A fitted model's guesses:

Crystal, Space group, Functional, Result
Zr4OsP5, I4/mmm, ML-r²SCAN, reflectance (dip in reflectance) 41.7 %
NiFe3Ge, R-3m, ML-r²SCAN, log moment slope with log volume 0.79
BaNiSi, Cmce, ML-r²SCAN, lowest plasma frequency 1.83 eV
Au4La, I4/m, ML-r²SCAN, reflectance (450 nm) 46.6 %
SnRhCu2, R-3, ML-r²SCAN, colour CIELAB (L*) 75.4
Al2EuLaO6, Imm2, ML-r²SCAN, strongest infrared line 349 cm-1
Pr3CoGa10, R-3m, ML-r²SCAN, unscreened plasma energy of free electrons 3.12 eV
InBiO3, Pna21, ML-HSE, birefringence 0.074
Ni5AgGa4, P4/mmm, ML-r²SCAN, reflectance (550 nm) 48.4 %
KNa2LaBr6, R3, ML-r²SCAN+rVV10, distance to the next valence band 0.000 eV
Ir4Sr3Ge4, Immm, ML-r²SCAN, elastic constant (C12) 75 GPa
Zn3Mg9Ca, C2/m, ML-r²SCAN, plasmonic quality −ε1/ε2 at 633 nm 1.43